Machine-learning estimates, not calculations

formula & space group & system & functional & activation energy for migration [eV] \\
\hline
Y2O3 & Ia-3 & P interstitial, q = -1, bixbyite & estimated HSE06 & 1.47 \\